Predictions of a model fitted to DFT for materials that may not exist:

formula	symmetry	system	functional	ionisation energy [eV]
NaAcO2	Pnma	(112) surface, from the bulk band edges	ML-HSE06	4.97
Si11Ge2C13 (10-10)	P63/m	from the bulk band edges	ML-HSE06	6.02
Sr2InAlO5 (001)	P-1	from the bulk band edges	ML-HSE06	6.34
Sr2Ti7O16 (11-23)	R-3	from the bulk band edges	ML-HSE06	7.49
FrHgF3	Pm-3m	(100) surface, from the bulk band edges	ML-HSE06	6.42
Ca3Hf2ThS12	P21/c	(010) surface, from the bulk band edges	ML-r²SCAN	5.48
MgAl2Si2O8	P-3	(0001) surface, from the bulk band edges	ML-r²SCAN	6.91
C7H9Cl4Hg2TeO	P-1	(001) surface, from the bulk band edges	ML-HSE06	7.00
Ir8As8Te3Se5 (10-11)	R3	from the bulk band edges	ML-HSE06	5.43
MgNiSe2 (010)	P1	from the bulk band edges	ML-HSE06	6.14
LaAgGaTaO6	P21	(100) surface, from the bulk band edges	ML-r²SCAN	6.07
CdAl4Sb4S (010)	Cm	from the bulk band edges	ML-r²SCAN+rVV10	5.09
SnSe2O6F2 (001)	P21/c	from the bulk band edges	ML-HSE06	9.31
AcB2O4I	P-1	(010) surface, from the bulk band edges	ML-HSE06	6.90
Zn5Mn3O8 (10-2)	Pm	from the bulk band edges	ML-r²SCAN+U	5.07
CdP4	P21/c	(100) surface, from the bulk band edges	ML-HSE06	4.22
Pb2MgO3	Pnma	(111) surface, from the bulk band edges	ML-HSE06	5.10
Zn8C4SeN8O3 (100)	P1	from the bulk band edges	ML-r²SCAN+rVV10	6.07
Li2ZnSnS4	Pc	(010) surface, from the bulk band edges	ML-HSE06	7.01
CeP2S6 (101)	C2/c	from the bulk band edges	ML-r²SCAN+rVV10	5.97
AlCrO3 (100)	Pnma	from the bulk band edges	ML-HSE06	7.38
C12H24CdCl6N4O2 (100)	P-1	from the bulk band edges	ML-r²SCAN	6.75
Ag2CuGeO4	I-4	(100) surface, from the bulk band edges	ML-r²SCAN	6.15
MgSeO4·H2O (20-1)	C2/c	from the bulk band edges	ML-r²SCAN	8.60
NiPtS3 (01-12)	R-3	from the bulk band edges	ML-HSE06	6.27
Ca2GeO4 (001)	Pbca	from the bulk band edges	ML-HSE06	5.61
Ba2Li3Ge10AsN13 (10-1)	P21/c	from the bulk band edges	ML-r²SCAN+rVV10	4.07
Rb2Ta3O5Cl7 (100)	C2/c	from the bulk band edges	ML-HSE06	7.74
BiInTe (100)	Pnma	from the bulk band edges	ML-r²SCAN+rVV10	5.29
CaMnAsF (100)	P4/nmm	from the bulk band edges	ML-HSE06	3.90
CuGaO2	P63/mmc	(10-12) surface, from the bulk band edges	ML-HSE06	5.53
Ag2ZnTl2S5	Cm	(010) surface, from the bulk band edges	ML-HSE06	5.87